Estimates for ideal, clean interfaces

Task: estimate the ML-estimated r2SCAN+rVV10 result for the NiAs (10-10)/Ta2N (10-10) interface.
Answer: work of separation 2.91 J/m²

Q: What does ML-estimated r2SCAN+rVV10 give for the FePd (101)/CuInO2 (11-20) interface (remark: this method failed a lab check: work of separation)?
A: The work of separation is 1.68 J/m².

Task: estimate the ML-estimated r2SCAN+rVV10 result for the Pt2Ge (10-10)/AlAs (110) interface (remark: this method failed a lab check: work of separation).
Answer: work of separation 2.01 J/m²

Task: estimate the ML-estimated r2SCAN+rVV10 result for Al (111)/PtSi (210) (MnP structure) (remark: this method has passed no lab check, and failed one on pairs that react).
Answer: work of separation 2.33 J/m²

Task: estimate the ML-estimated r2SCAN+rVV10 result for Cmcm Pd3Te2(021) on I4/mcm Ta2Si(211).
Answer: work of separation 3.14 J/m²

Q: What does ML-estimated r2SCAN+rVV10 give for the Ca2SnO4 (010)/CaMg2N2 (0001) interface?
A: The work of separation is 1.59 J/m².

Task: estimate the ML-estimated r2SCAN+rVV10 result for the NdHg (100)/YB12 (100) interface.
Answer: work of separation 3.34 J/m²

Q: What does ML-estimated r2SCAN+rVV10 give for the LaGa2 (10-12)/Ti2C (100) interface?
A: The work of separation is 2.45 J/m².